# Output of a DFT surrogate for real and hypothetical materials

We ran ML-r²SCAN shifted to the HSE06 gap on rhombohedral TiGeF₆ (space group R3̄) and found that its birefringence Δn at 589 nm is 0.0132.

When monoclinic Y₂Ti₃Ge₄ (space group P2₁/c) is calculated with ML-r2SCAN, the volume-normalised absorption cross-section of a small spherical particle in water over 700–1350 nm is 5.79 μm²/μm³.

We ran ML-r²SCAN+rVV10 on orthorhombic C₅H₇ClOs₂NiO₄ (space group Pna2₁) and found that its log-log slope of magnetic moment versus volume is 0.05.

We ran ML-r2SCAN on orthorhombic Sr₄MgBe₃ (space group Pmm2) and found that its ε2^inter(3 eV) is 3.23.